Estimates, from a fitted model

For each compound: ML-estimated lattice constant a [ångströms]; ML-estimated volume per atom [Å³]; ML-estimated bulk modulus K [gigapascals]; ML-estimated highest zone-centre phonon frequency [cm⁻¹]; ML-estimated formation enthalpy [eV/atom]
SmGa8Rh4 [P6/mmm] = 7.99 15.86 132 290 -0.64
hexagonal NbMgGd [P-62m] = 6.34 23.8 64 250 -0.06
rhombohedral YZnSr<sub>3</sub>O<sub>6</sub> [R-3c] = 9.61 14.64 109 630 -3.05
hexagonal Zr<sub>2</sub>GeC [P6<sub>3</sub>/mmc] = 3.324 16.06 167 560 -0.96
Li6Cl3N [Fm-3m] = 6.69 15.13 35.2 670 -1.42
Ce0.97Y0.03O1.9 [Fm-3m] = 5.481 13.35 204 490 -3.81
hexagonal GaTbTi [P6<sub>3</sub>/mmc] = 4.331 21.2 79 250 -0.52
cubic InHo<sub>3</sub>O [Pm-3m] = 4.699 21.4 91 360 -1.55
hexagonal Zn<sub>3</sub>Ti<sub>3</sub>B<sub>2</sub>O<sub>12</sub> [P-62m] = 8.37 10.28 155 1100 -2.68
tetragonal CsP<sub>2</sub>Ru<sub>2</sub> [I4/mmm] = 4.100 22.5 52 460 -0.70
cubic La<sub>0.6</sub>Sr<sub>0.4</sub>N<sub>0.94</sub> [Fm-3m] = 5.586 19.42 91 470 -1.31
Ti0.05Zr0.95B2 [P6/mmm] = 3.197 10.13 237 800 -1.07
cubic perovskite YbRbCl<sub>3</sub> = 5.319 30.9 26.4 220 -2.51
trigonal WCs<sub>3</sub>I<sub>6</sub> [P-31c] = 11.74 46.7 10.8 160 -1.15
AlV2Ir [P63/mmc] = 4.818 13.98 203 370 -0.55
AgInGePbSbTe5 [Fm-3m] = 7.38 30.1 36.7 180 -0.24
rhombohedral MnSnP<sub>2</sub>O<sub>6</sub> [R-3] = 8.04 13.75 45.7 1100 -2.14
tetragonal CrTiPr [P4/nmm] = 4.264 21.1 57 270 0.02
cubic Au<sub>13</sub>Cs [Fm-3c] = 9.02 19.15 121 160 -0.04
hexagonal GaFeY<sub>3</sub>S<sub>7</sub> [P6<sub>3</sub>] = 9.80 20.5 69 410 -1.77
tetragonal MnDyC [P4<sub>2</sub>/mmc] = 3.777 15.09 121 610 -0.43
K2BiBr6 [Fm-3m] = 10.35 35.4 14.3 190 -1.28
tetragonal Mo<sub>2</sub>Sr<sub>2</sub>Sb<sub>2</sub>OF<sub>2</sub> [I4/mmm] = 4.100 19.23 72 490 -1.97
cubic BiRb<sub>3</sub>Cl<sub>6</sub> [Fm-3m] = 11.35 34.5 14.2 250 -1.74
rhombohedral IO [R-3m] = 5.196 23.4 16.3 640 -0.21
rhombohedral Nb<sub>4</sub>Na<sub>2</sub>S<sub>11</sub> [R3c] = 7.71 20.5 47.3 450 -1.10
hexagonal Hf<sub>1.07</sub>Mo<sub>0.93</sub>P [P-62m] = 7.31 15.71 202 400 -1.01
RuNiAs2 [Fm-3m] = 5.419 14.45 155 300 -0.34
hexagonal NbEr<sub>2</sub> [P6/mmm] = 4.580 25.5 67 160 -0.02
BaGe3Ru [I4mm] = 4.746 21.4 73 250 -0.49
cubic In<sub>0.686</sub>Ga<sub>0.0391</sub>Pd<sub>0.7429</sub>Au<sub>0.532</sub> [Pm-3m] = 5.131 17.47 127 190 -0.46
HoPd3O [Pm-3m] = 4.221 14.93 152 380 -1.38